Neural-network predictions for known or invented materials:

Q: What does ML-r2SCAN meta-GGA give for orthorhombic CdBa2PF3 [Pmmn] (for T = 300 K)?
A: The wavenumber below which vibrational modes carry 90% of the heat current is 122 cm^-1.

Q: What does ML-r2SCAN meta-GGA give for hexagonal GaSc2N3 [P63/mmc]?
A: The below-bandgap Fresnel reflectance is 0.22.